crystal & symmetry & method & remark & result \\
\hline
CsTlTe & #11 & ML-HSE & - & predicted energy band gap 1.93 eV \\
amorphous (ZrO2)0.831(TiO2)0.144(La2O3)0.026 & - & ML-r²SCAN with HSE06's shift & a learned potential made the glass; this method failed a lab check & predicted band gap energy by the Tauc method 4.52 eV \\
La8ZnAl2 & #71 & ML-r²SCAN & - & unscreened plasma frequency 2.50 eV \\
(110) HfTi4Sb4 surface & #87 & ML-GGA-PBEsol & - & work function φ 4.26 eV \\